A fitted model's guesses for real and hypothetical materials

When a Fe (110) coating on C40-type NbSi₂ (0001) is calculated with ML-r2SCAN+rVV10 (remark: this method failed a lab check), the W_sep is 4.6 J/m^2.

When a Be (0001) coating on MnP-type PtSi (210) is calculated with ML-r2SCAN+rVV10 (remark: this method failed a lab check), the W_sep is 2.4 J/m^2.

When CuZn(110) on Mo5Si3(101) (W5Si3 structure) is calculated with ML-r2SCAN+rVV10 (remark: this method failed a lab check), the W_sep is 3.2 J/m^2.

When Cu(111) on Zr-ended SrZrO3(010) (orthorhombic perovskite structure) is calculated with ML-r2SCAN+rVV10 (remark: this method failed a lab check), the W_sep is 1.1 J/m^2.

We ran ML-r2SCAN+rVV10 on a Mo (110) coating on Mo-terminated rhombohedral MoB2-type MoB₂ (0001) (remark: this method failed a lab check) and found that its W_sep is 5.6 J/m^2.

We ran ML-r2SCAN+rVV10 on a Ta (110) coating on molybdite-type MoO₃ (100) (remark: this method failed a lab check) and found that its W_sep is 3.9 J/m^2.

When a Sb (0001) coating on CuAl2-type Ta₂B (101) is calculated with ML-r2SCAN+rVV10 (remark: this method failed a lab check), the W_sep is 2.3 J/m^2.

We ran ML-r2SCAN+rVV10 on a Nb (110) coating on orthorhombic perovskite-type LaGaO₃ (100) (remark: this method failed a lab check) and found that its W_sep is 2.6 J/m^2.

We ran ML-r2SCAN+rVV10 on Co(0001) on MoN(10−10) (δ-MoN structure) (remark: this method failed a lab check) and found that its W_sep is 3.0 J/m^2.

We ran ML-r2SCAN+rVV10 on Rh(111) on TaB(111) (CrB structure) (remark: this method failed a lab check) and found that its W_sep is 5.3 J/m^2.

We ran ML-r2SCAN+rVV10 on CoAl(110) on PbF2(111) (fluorite structure) (remark: this method failed a lab check) and found that its W_sep is 0.8 J/m^2.

When a CuPd (110) coating on Ga-terminated 211 MAX-type Ti₂GaC (0001) is calculated with ML-r2SCAN+rVV10 (remark: this method failed a lab check), the W_sep is 3.6 J/m^2.